Machine-learning estimates, not calculations

wurtzite gallium(III) nitride, Cl–Be defect pair (Cl_{N}–Be_{i}) by ML-predicted HSE06 hybrid DFT -> binding energy (positive if they attract) (between neutral defects) 0.58 eV
wurtzite aluminum nitride (space group P6_3mc), As–Sn defect pair (As_{Al}–Sn_{Al}) by ML-estimated HSE06 hybrid DFT (remark: shallow levels aren't counted) -> transition level above valence band (-1/-2) 5.29 eV
C (space group Fd-3m), Sc on C's site next to interstitial H by ML-estimated HSE06 hybrid DFT -> binding energy (positive if they attract) (between neutral defects) 3.27 eV
rutile titania, Vac_{O}-mediated As_{O} diffusion, singly negative by estimated HSE06 hybrid DFT -> migration barrier 2.6 eV
4H-SiC (space group P63mc), Bi on C's site next to interstitial Ni by surrogate HSE06 hybrid DFT -> binding energy (positive if they attract) (Bi_C(+1) + Ni_i(0) → Bi_C–Ni_i(+1)) 0.44 eV
CuAu-type InGaAs2, Hf–Ta defect pair (Hf_{In}–Ta_{In}), an ordered alloy by ML-predicted HSE06 hybrid DFT -> binding energy (positive if they attract) (between neutral defects) 0.08 eV
tetragonal zirconium dioxide, interstitial As (As_{i}) diffusion, net charge +5 by ML-estimated r2SCAN meta-GGA -> migration barrier 2.57 eV
tetragonal stannous oxide, interstitial Cr (Cr_{i}) diffusion, doubly positive by ML-r2SCAN meta-GGA -> migration barrier 0.79 eV
B4 zinc(II) oxide, Mg–F defect pair (Mg_{Zn}–F_{i}) by ML-predicted HSE06 hybrid DFT (remark: shallow levels aren't counted) -> transition level above valence band (0/-1) 0.61 eV
diamond cubic Si (space group Fd-3m), vanadium (V, which isn't a vacancy) on Si's site next to interstitial Ni by ML-HSE06 hybrid DFT -> binding energy (positive if they attract) (vanadium_Si(+1) + Ni_i(0) → vanadium_Si–Ni_i(+1)) 0.26 eV
MgO (magnesia) (space group Fm-3m), F–N defect pair (F_{O}–N_{i}) by estimated HSE06 hybrid DFT -> binding energy (positive if they attract) (F_O(+1) + N_i(-1) → F_O–N_i(0)) 1.06 eV
θ-aluminum oxide, interstitial Ru (Ru_{i}) diffusion, doubly positive by ML-predicted HSE06 hybrid DFT -> migration barrier 1.15 eV
beta-silicon nitride, C–Sn defect pair (C_{N}–Sn_{Si}) by surrogate HSE06 hybrid DFT (remark: shallow levels aren't counted) -> transition level above valence band (+1/0) 1.29 eV
bixbyite indium(III) oxide, C–Na defect pair (C_{O}–Na_{In}) by ML-estimated HSE06 hybrid DFT (remark: shallow levels aren't counted) -> transition level above valence band (+4/+2) 1.85 eV
rock-salt zirconium mononitride, Vac_{N}-mediated Lu_{N} diffusion by ML-estimated r2SCAN meta-GGA -> migration barrier 3.79 eV
SiGe (space group F-43m), Y migration by the interstitial mechanism, ordered zinc-blende, charge +3 by ML-HSE06 hybrid DFT -> migration barrier 1.68 eV
zinc-blende indium(III) phosphide (space group F-43m), Ti–In defect pair (Ti_{In}–In_{i}) by ML-HSE06 hybrid DFT (remark: shallow levels aren't counted) -> transition level above valence band (+2/+1) 0.67 eV
β-gallium(III) oxide (space group C2/m), vacancy–F defect pair (Vac_{O}–F_{i}) by surrogate HSE06 hybrid DFT -> binding energy (positive if they attract) (Fermi level at mid-gap) 2.14 eV
cubic gallium(III) arsenide, Mg–Mg defect pair (Mg_{Ga}–Mg_{Ga}) by ML-estimated HSE06 hybrid DFT -> binding energy (positive if they attract) (Mg_Ga(-1) + Mg_Ga(-1) + h⁺ → Mg_Ga–Mg_Ga(-1)) -0.05 eV
orthorhombic disilicon dinitride oxide, interstitial Sn (Sn_{i}) diffusion, net charge 0 by ML-estimated HSE06 hybrid DFT -> migration barrier 0.86 eV
monoclinic HfO2 (space group P21/c), Fe on Hf's site next to interstitial N by ML-HSE06 hybrid DFT (remark: shallow levels aren't counted) -> transition level above valence band (-3/-5) 4.24 eV
HfSiO4 (space group I41/amd), Al on Si's site next to Zr on Si's site by ML-estimated HSE06 hybrid DFT (remark: shallow levels aren't counted) -> transition level above valence band (-1/-3) 7.01 eV
cubic yttria (space group Ia-3), Cl–vacancy defect pair (Cl_{O}–Vac_{Y}) by surrogate HSE06 hybrid DFT (remark: shallow levels aren't counted) -> transition level below conduction band (+2/+1) 4.7 eV
2H-tungsten diselenide, Li–C defect pair (Li_{W}–C_{i}) by estimated HSE06 hybrid DFT (remark: shallow levels aren't counted) -> transition level above valence band (+1/0) 0.37 eV
2H-molybdenum disulphide, F–Ga defect pair (F_{S}–Ga_{S}) by surrogate HSE06 hybrid DFT -> binding energy (positive if they attract) (F_S(+1) + Ga_S(0) → F_S–Ga_S(+1)) 0.42 eV
α-quartz silicon dioxide, interstitial Bi (Bi_{i}) diffusion, triply positive by ML-estimated r2SCAN meta-GGA -> migration barrier 0.7 eV
Cu2O (copper(I) oxide) (space group Pn-3m), Ba–N defect pair (Ba_{Cu}–N_{O}) by ML-HSE06 hybrid DFT -> binding energy (positive if they attract) (Ba_Cu(+1) + N_O(0) → Ba_Cu–N_O(+1)) 0.16 eV
h-boron nitride, Nb–Na defect pair (Nb_{B}–Na_{i}) by surrogate HSE06 hybrid DFT (remark: shallow levels aren't counted) -> transition level below conduction band (+2/+1) 3.92 eV
zinc-blende ZnS, interstitial F (F_{i}) diffusion, singly positive by estimated r2SCAN meta-GGA -> migration barrier 1.31 eV
ordered ferroelectric HZO, interstitial Cu (Cu_{i}) diffusion, doubly positive by estimated r2SCAN meta-GGA -> migration barrier 1.71 eV
zinc-blende aluminum arsenide, Na–Na defect pair (Na_{Al}–Na_{Al}) by ML-HSE06 hybrid DFT -> binding energy (positive if they attract) (Na_Al(-1) + Na_Al(0) → Na_Al–Na_Al(-1)) 0.45 eV